Q: What does ML-DFT-HSE06 give for FeRa2PO6 (P-1, no. 2)?
A: The estimated band gap is 3.56 eV.